Approximate values from a learned model for real and hypothetical materials.

Formula  Symmetry  Method  Poisson ratio
Ag8Ge3SiSe4S8  Cm  ML-DFT (r2SCAN)  0.37
GaZnCu2Te4  I-42m  ML-r2SCAN+rVV10  0.35